Approximate values from a learned model for possibly hypothetical materials.

ML-r²SCAN+rVV10 gives amorphous Ge<sub>0.4</sub>Al<sub>0.28</sub>P<sub>0.26</sub>In<sub>0.06</sub>O<sub>1.96</sub> (remark: a learned potential made the glass) a Young's modulus of 64 GPa.
ML-r²SCAN predicts that YSiBO<sub>5</sub> in C2/c, monoclinic has a mean lattice thermal conductivity with one isotope of each element at 300 K by the Boltzmann equation in r2SCAN of 8 W/(m K).
ML-r²SCAN gives amorphous SiO2/HfO2 with an oxide layer of 75% Ta and 25% P (remark: a learned potential made the glass; this method failed a lab check; the HfO2 is largely crystalline) a threshold shift of -0.31 V.
ML-r²SCAN+rVV10 with HSE06 band edges gives the interface between zinc (0001) and boron oxide (01−11) (trigonal boria type) an electron barrier of 2.9 eV.
ML-r²SCAN predicts that Rh3Pd on amorphous SiO2 (remark: a learned potential made the glass) has a unrelaxed work of separation of 0.5 J/m².
ML-HSE06 + SOC predicts that In<sub>x</sub>Ga<sub>1−x</sub>Sb (x = 0.5625)/GaAs<sub>1−x</sub>Sb<sub>x</sub> (x = 0.9375), strained to In<sub>0.1875</sub>Al<sub>0.8125</sub>Sb (001) (remark: this method failed a lab check) has a hole barrier from the first layer into the second of 0.0 eV.
ML-r²SCAN gives Fe and Ta on each other's sites in FeTa3Te6 in P6322 (charge: 0) an energy to exchange two nearby atoms of 1.4 eV.
ML-r²SCAN+rVV10 gives Sc<sub>2</sub>MgNa<sub>2</sub>Se<sub>5</sub> in P3m1, trigonal (temperature: 300) a mean lattice thermal conductivity with one isotope of each element at 300 K by the Boltzmann equation in r2SCAN of 3.0 W/(m K).
ML-r²SCAN gives BeCu<sub>2</sub>BS<sub>4</sub> in I-42m, tetragonal a resistivity at 300 K of 44 μΩ cm.
ML-r²SCAN+D4 predicts that the (10-1) surface of YScTe3 in P21/m has an ionization potential of 5.4 eV.
ML-r²SCAN predicts that a pentatitanium trisilicide/gallium nitride (000-1) Schottky junction has an interface energy of 0.4 J/m².
ML-r²SCAN with HSE06 band edges gives germanium incorporated on the magnesium sublattice (Ge<sub>Mg</sub>) in ZnMg<sub>2</sub>O<sub>3</sub> in Cmc2<sub>1</sub>, orthorhombic (remark: further charges may be stable) a transition level above valence band (0/-1) of 4.6 eV.